- VSiSe (I41/amd): ML-r2SCAN+D4 estimated electronic band gap 0.00 eV
- TbPo (Fm-3m): ML-r2SCAN+rVV10 incompressibility 64 GPa